Surrogate-model predictions

formula  case  theory  energy lowering upon pairing, Cu_i(+1) + Li_i(+1) → Cu_i–Li_i(+2) [eV]
polar orthorhombic HfO2  nearest-neighbor pair of a Li atom at an interstitial site and an extra, interstitial Cu atom  ML-estimated HSE06  0.06